# Approximate values from a learned model for possibly hypothetical materials

| Formula | Space group | System | Theory | Remark | E_form (EF at midgap) [eV] |
|---|---|---|---|---|---|
| Cu3NbTe4 | P-43m | N atom occupying a Te lattice site (N_Te), in the growth that favours it most | ML-r2SCAN+rVV10 with HSE06 band edges | further charges may be stable | 2.2 |